Estimated by a model fitted to DFT

According to estimated HSE, I on O's site next to N on O's site in HfO2 (Pca21) has an association energy (positive = bound) for Fermi level at the host's own trapped hole's level of -1.81 eV. At the surrogate HSE level, a defect pair of a substitutional As impurity at the In site and a substitutional S impurity at the O site in bixbyite In2O3 shows an association energy (positive = bound) for neutral defects of 0.95 eV.